Surrogate-model predictions

Q: What does estimated r2SCAN give for Na interstitial, q = +1 in Y2O3 (bixbyite)?
A: The rate-limiting migration barrier is 1.41 eV.

Q: What does ML-r2SCAN give for the interstitial B atom in the -1 charge state in ZrO2 [P21/c] (monoclinic)?
A: The rate-limiting migration barrier is 1.68 eV.

Task: estimate the ML-predicted r2SCAN result for Na substituting N and migrating via a N vacancy in TaN (WC-type).
Answer: migration enthalpy 4.24 eV

Task: estimate the surrogate r2SCAN result for As(i) in the +1 charge state in wurtzite AlN.
Answer: migration barrier 0.96 eV

Task: estimate the estimated HSE06 result for mobile interstitial Ru with charge +1 in rhombohedral YOF.
Answer: rate-limiting migration barrier 2.27 eV

Q: What does surrogate r2SCAN give for yttrium migration by the vacancy mechanism in SiC [F-43m] (3C, on Si's site, paired with a vacancy of Si, charge +3)?
A: The energy barrier for diffusion (excluding formation) is 5.6 eV.

Q: What does surrogate HSE06 give for Mo interstitial, q = +6 in HfSiO4 (zircon-type)?
A: The hopping barrier for long-range diffusion is 1.41 eV.

Task: estimate the ML-r2SCAN result for Pd migration by the interstitial mechanism in ZrSiO4 [I41/amd] (zircon-type, charge +2).
Answer: diffusion barrier 0.78 eV

Q: What does estimated HSE06 give for interstitial Te atoms in the +4 charge state in SnO2 [P42/mnm] (rutile)?
A: The migration barrier is 1.7 eV.

Task: estimate the estimated r2SCAN result for interstitial N with charge +3 in HfO2 [Pca21] (polar orthorhombic).
Answer: diffusion barrier 0.93 eV

Q: What does estimated r2SCAN give for vacancy-mediated C diffusion in ZnTe [F-43m] (zinc-blende, on Te's site, paired with a vacancy of Te, charge -1)?
A: The long-range migration barrier is 2.05 eV.

Q: What does ML-estimated r2SCAN give for Fe on interstitial sites [+4] in TiO2 [P42/mnm] (rutile)?
A: The migration enthalpy is 1.48 eV.